1. yttrium silver magnesium telluride (YAgMgTe3) (space group Cmcm): ML-r2SCAN mean electron mass 0.59 m_e